Neural-network predictions for materials that may not exist (not first-principles results).

crystal, symmetry, case, functional, remark, result
K4Rb8Mg9Hg3As12, P-42m, temperature: 300, ML-r²SCAN, -, "average LTC at 300 K excluding isotope scattering, from r2SCAN Boltzmann transport calculations 0.87 W/m-K"
CrRa2S7 bilayer, -, -, ML-r²SCAN+rVV10, this method failed a lab check, energy per unit area required to separate the layers 0.323 J m-2
LaGaSi, "P63mc, #186", -, ML-PBEsol, -, B0 79 GPa
La3Ge4Bi9O2(11-20) slab, "R3m, #160", -, ML-r²SCAN, -, γ_surf 0.46 J m-2